# Predictions of a model fitted to DFT for materials that may not exist (not first-principles results)

Task: estimate the ML-r²SCAN with hybrid band edges result for an amorphous La0.8Mg0.2S1.4/InGaP2 gate stack (remark: a learned potential made the glass; this method failed a lab check).
Answer: electron barrier 1.14 eV

Q: What does ML-HSE06 give for triclinic Sr3PtNb8O24 in P1, triclinic?
A: The estimated band gap is 2.51 eV.

Task: estimate the ML-r²SCAN with HSE06 band edges result for Co replacing Zn (CoZn) in tetragonal CuZn2AlS4 in I-42m, tetragonal (remark: further charges may be stable).
Answer: transition level above valence band (+1/0) 0.22 eV

Task: estimate the ML-RPBE result for the (01-11) surface of CuTiS2 in P3m1.
Answer: adsorption energy of C by RPBE 3.71 eV

Task: estimate the ML-r2SCAN result for triclinic Zr7Ta9C16 in P-1, triclinic.
Answer: estimated band gap 0.00 eV

Q: What does ML-PBEsol give for Eu2In4Cu3Sb4Pt4 in R-3m?
A: The resistivity at 300 K is 32.4 μΩ cm.

Q: What does ML-r²SCAN+rVV10 give for amorphous Si9Te30Se61 (remark: a learned potential made the glass)?
A: The Young's modulus is 14.7 GPa.

Task: estimate the ML-r2SCAN result for monoclinic HfGe2N4 in C2/m, monoclinic.
Answer: formation energy -0.68 eV per atom

Task: estimate the ML-r2SCAN result for orthorhombic Y2FeZn3 in Pmm2, orthorhombic.
Answer: estimated band gap 0.00 eV

Q: What does ML-r2SCAN give for glassy La0.61Si0.32Al0.07O1.66 (remark: a learned potential made the glass)?
A: The formation energy is -3.46 eV/atom.

Q: What does ML-r²SCAN with HSE06 band edges give for the 6H-SiC (0001)/NbRh3 interface (remark: this method failed a lab check)?
A: The electron barrier is 1.54 eV.

Task: estimate the ML-r2SCAN result for Nb5PtSb2 in I4/mcm.
Answer: plasma frequency 2.77 eV

Q: What does ML-r2SCAN give for tetragonal Mg2AgInS4 in I-42m, tetragonal?
A: The hole mass is 1.79 m_e.

Q: What does ML-r²SCAN+rVV10 with HSE06 band edges give for tetragonal NbRu (101)/cubic AlSb (110) (remark: this method failed a lab check)?
A: The electron barrier is 0.82 eV.

Q: What does ML-HSE06 give for cubic CrN (1 1 1) in Fm-3m, cubic (from the bulk band edges)?
A: The ionization potential is 5.58 eV.

Task: estimate the ML-r²SCAN+rVV10 result for K4Au2BiAs in Amm2.
Answer: bulk modulus 21.7 GPa

Q: What does ML-HSE06 give for monoclinic Na3LiTi2S6 in C2/m, monoclinic?
A: The estimated band gap is 1.87 eV.

Q: What does ML-GW (G0W0@r²SCAN) give for triclinic K3Se5 in P1, triclinic?
A: The estimated band gap is 1.96 eV.

Q: What does ML-r2SCAN give for a neutral K-site vacancy (VK) in hexagonal K3Ga4Se4 in P63/mmc, hexagonal (at the K-rich extreme)?
A: The formation energy is 1.76 eV.

Q: What does ML-r2SCAN give for tetragonal Ti14Nb3V8P7N4 (0 0 1) in P-4, tetragonal?
A: The surface energy is 2.40 J/m².

Q: What does an ML model of a learned potential give for glassy Se0.76Ge0.14Si0.1?
A: The density is 3.66 g/cm³.

Q: What does ML-r²SCAN+rVV10 with HSE06 band edges give for Pt (111) in contact with orthorhombic perovskite-type YAlO3 (010)?
A: The electron barrier is 4.62 eV.

Task: estimate the ML-r²SCAN+rVV10 result for a film of cubic TiCoSb (110) on orthorhombic CaNb2O4 (100) (remark: this method failed a lab check).
Answer: work of separation 1.61 J/m²

Q: What does ML-r²SCAN+rVV10 with HSE06 band edges give for cubic BaO (100) on cubic ZnSe (110)?
A: The valence offset (film less substrate) is 0.29 eV.